Surrogate-model predictions

Within estimated HSE06, Be on the Ge site next to Ga on the Ge site in germanium is found to have a binding energy of the -1 complex of -0.23 eV. Within ML-estimated HSE06, B on Cd's site next to Cl on Te's site in zinc-blende CdTe is found to have a Fermi-level-dependent binding energy at the conduction band's bottom of 0.1 eV. Within ML-HSE06, a nearest-neighbor pair of a Si_Al substitution and Ga substituting for N in wurtzite AlN (P63mc) is found to have an energy gain upon Ga_N(+4) + Si_Al(+1) → Ga_N–Si_Al(+5) of -1.54 eV. Interstitial nitrogen beside an extra, interstitial beryllium atom in monoclinic HfO2 (P21/c) was studied in ML-predicted HSE06, where its binding energy (positive if they attract) (Be_i(+2) + N_i(-3) → Be_i–N_i(-1)) equals 2.75 eV. Within estimated HSE06, Na on the In site next to substitutional Sr on the In sublattice in InGaZnO4 (P2/m) (an ordered alloy) is found to have a binding energy of the pair in charge state 0 of 0.93 eV. Within estimated HSE06, an extra Na atom between lattice sites immediately neighbouring the N interstitial in zinc-blende InP (F-43m) is found to have a binding energy of the pair in charge state +1 of 0.35 eV. Within surrogate HSE06 hybrid DFT, a pair made of substitutional gallium on the oxygen site and a vanadium interstitial in quartz (SiO2) (P3_221) is found to have a binding energy of the complex (isolated defects minus complex) for Fermi energy at the conduction band edge of 0.61 eV. Within ML-estimated HSE06, Mg on the Ce site paired with P replacing a Ce atom in ceria (CeO2) (Fm-3m) is found to have a complex binding energy for total charge +1 of 0.88 eV.